According to ML-r²SCAN+rVV10, Au(001) on an Y2SiO5(−111) (X2 oxyorthosilicate structure) substrate (remark: this method failed a lab check) has a work of interfacial separation per unit area of 0.89 J/m².
At the ML-DFT (r2SCAN) level, MgSr2Ge3 (space group P6/mmm, hexagonal) shows a formation energy of -0.57 eV/atom.
At the ML-DFT (r2SCAN) level, RhLa6S12 (space group R-3, rhombohedral) (remark: without LO-TO splitting) shows a maximum zone-center phonon frequency (no LO-TO splitting) of 349 cm^-1.
At the ML-r²SCAN with hybrid band edges level, amorphous In0.7Hf0.3O1.65 on monolayer MoS2 (remark: a learned potential made the glass; this method failed a lab check) shows an electron barrier height of 0.02 eV.
At the ML-r²SCAN+U level, a neutral vanadium vacancy (Vac_V) in Mg3V2O8 (magnesium orthovanadate) (space group Cmce, orthorhombic) (vanadium chemical potential at its upper limit) shows a formation energy of 13.04 eV.
According to ML-hybrid DFT (HSE06), a selenium-on-nitrogen antisite defect (Se_N) in Li8N2Se (space group I41md, tetragonal) (remark: further charges may be stable) has a donor level (0/+) above Ev of 3.15 eV.
At the ML-r²SCAN with HSE06's shift level, a-In2O3-BaO-ZrO2 (molar ratio 34.2:37.6:28.2) (remark: a learned potential made the glass; this method failed a lab check) shows a predicted Tauc optical gap of 3.35 eV.
According to ML-r²SCAN+D3, a-Ge45Se24Te18Si13 (remark: a learned potential made the glass) has a predicted gap without tail states of 1.22 eV.
At the ML-HSE06+SOC level, the GaAs0.9375Sb0.0625/Al0.3125Ga0.6875P heterojunction, pseudomorphic on GaAs(001) (remark: this method failed a lab check) shows a ΔEc (Al0.3125Ga0.6875P relative to GaAs0.9375Sb0.0625) of 0.00 eV.
According to ML-r²SCAN+rVV10, C11F9BeN2O6P (space group P-1, triclinic) has a B0 of 13.5 GPa.
At the ML-r²SCAN+rVV10 with HSE06 band edges level, a NdCd(100)/NdOCl(001) stack (remark: this method failed a lab check; 4f levels left out) shows a Schottky barrier to the conduction band of 0.94 eV.
At the ML-r²SCAN+rVV10 level, monolayer PtTe2 on RuAl(110) shows a work of separation without relaxation of 1.86 J/m².
According to ML-r²SCAN, without spin-orbit coupling, over all directions, Ba2In2O5 (barium indium oxide) (space group Ima2, orthorhombic) has an effective mass of electrons of 0.31 m_0.
According to an ML model of a dielectric-dependent hybrid+SOC, PbSnO3/Sr0.5Pb0.5Hf0.75Sn0.25O3 on SrZr0.75Hf0.25O3(001) (remark: this method failed a lab check) has a ΔEv (PbSnO3 relative to Sr0.5Pb0.5Hf0.75Sn0.25O3) of -0.11 eV.
According to ML-r²SCAN+rVV10 with HSE06 band edges, nitrogen at the sulfur position (N_S) in RbSbS2 (space group P-1, triclinic) (under the most favorable growth conditions for the defect) (remark: further charges may be stable) has a formation energy with the Fermi level at midgap of 2.62 eV.
At the ML-r²SCAN+rVV10 level, Ga7In3Zn2Te2As10 (space group F-43m, cubic) shows a valence-band hole effective mass of 0.39 m_0.